ML-r²SCAN with HSE06 band edges gives a F atom occupying an O lattice site (FO) in Li2PdO2 (space group Immm, orthorhombic) (in the growth limit that most favours this defect) (remark: further charges may be stable) a formation energy with Fermi level at valence band top (charge 0) of 2.33 eV.